Surrogate-model predictions for real and hypothetical materials (not calculations).

ML-r2SCAN+rVV10 run on amorphous Ba74Y26 oxide (remark: a learned potential made the glass) finished: mean coordination of the cations = 5.6
ML-r²SCAN run on cubic Co₆RuZn (space group Fm3̄m, no. 225) finished: largest atomic moment = 2.0 μB
ML-r2SCAN+rVV10 run on ZnTiO₃(0001) with an Ag(001) overlayer finished: spacing = 2.0 Å
ML-r²SCAN run on monoclinic Co₂In₂Se₃S (space group C2, no. 5) finished: widest phonon gap = 39 cm-1